Predictions of a model fitted to DFT for possibly hypothetical materials.

NdLuIn2O6 (P1) by ML-DFT (r2SCAN) -> bulk modulus 158 GPa